* NbTe₃ in P1̄, no. 2: ML-r²SCAN+rVV10 (remark: without LO-TO splitting) ω_max(Γ) 237 1/cm
* Ca3NbZn13Ni6Pd3 in F-43m: ML-r²SCAN shear modulus 44.3 GPa
* K₃Sc₃Cr₂Te₄O₂₄ in P3̄m1, no. 164: ML-r²SCAN electronic dielectric permittivity ε_el (r2SCAN meta-GGA) 3.53
* monolayer BiOBr on CuZn(110): ML-r²SCAN+rVV10 with HSE06 band edges (remark: this method failed a lab check) electron injection barrier -0.25 eV